Neural-network predictions for possibly hypothetical materials

formula, space group, case, theory, remark, result
MgSc2Se4, Fd-3m, interstitial Ag, "an ML model of the study of a defect (r2SCAN+rVV10, against HSE06's band edges)", further charges may be stable, E_f(defect) at E_F = (E_V + E_C)/2 for the most favorable chemical potentials 0.54 eV
Ge1 H1 Pr1, No. 63, -, ML-r²SCAN, -, bulk resistivity at room temperature 28.6 uOhm cm
Pmn2₁ WTe₂(001)/I4̄2d CuGaSe₂(110) junction, -, -, ML-r2SCAN+rVV10, this method failed a lab check, interface separation energy 0.26 J m-2
LuTa2Ti3Al2Ir, P4/nmm, -, ML-r²SCAN, -, compression modulus 134 GPa
1L-HfS₂ on an As(0001) electrode, -, -, ML-r2SCAN+rVV10 with HSE06 band edges, this method failed a lab check, electron injection barrier 0.24 eV
B1 Na2 O3 Rb1, No. 59, "Fᵢ, in the growth that favours it most", ML-r2SCAN with HSE06 band edges, further charges may be stable, ΔH_f (E_F = E_VBM + E_g/2) 1.01 eV
B1 Mn1 P3 Ti1, No. 11, -, ML-r²SCAN, -, shear modulus of elasticity 90 GPa
As1 Ge5 Na3 O14, No. 150, -, ML-r²SCAN, -, shear modulus of elasticity 46.5 GPa
Sr2Ni(BO3)2, C2/m, "(001) surface, from the bulk band edges", ML-HSE, -, ionization energy 4.94 eV
Ga1 K3 S3, No. 12, -, ML-r2SCAN+rVV10, -, electron effective mass m* 0.38 m0
Co2 O4 Zn1, No. 62, -, ML-r2SCAN+U, without LO-TO splitting, ω_max(Γ) 744 cm-1
B4 Ca1 S7, No. 31, (100) slab, ML-r²SCAN, -, ionization energy 5.20 eV
As5 Cu1 Hf1 Mn2 Sn1, No. 1, -, ML-HSE, -, estimated band gap 0.00 eV
GaAs0.125P0.625Sb0.25/Al0.6875Ga0.3125As0.25P0.75 on AlSb(001), -, -, ML-HSE06 + spin-orbit coupling, this method failed a lab check, valence-band edge of GaAs₀.₁₂₅P₀.₆₂₅Sb₀.₂₅ above that of Al₀.₆₈₇₅Ga₀.₃₁₂₅As₀.₂₅P₀.₇₅ 0.50 eV
Ag3 Gd1, No. 139, -, ML-r²SCAN, -, compression modulus 81 GPa
Au1 Cl4 K1, No. 14, -, ML-r2SCAN+rVV10, -, electron effective mass m* 2.04 m0